{"formula": "monolayer PdSe2 on Sc(0001)", "xc": "ML-r2SCAN+rVV10 with HSE06 band edges", "remark": "this method failed a lab check", "n-type barrier height [eV]": 1.14}
{"formula": "junction between SrSnO₃ and SrZrO₃, pseudomorphic on Ba₀.₅Ca₀.₅HfO₃(001)", "xc": "an ML model of a dielectric-dependent hybrid with spin–orbit coupling", "remark": "this method failed a lab check", "CBO (SrZrO₃ relative to SrSnO₃) [eV]": 1.89}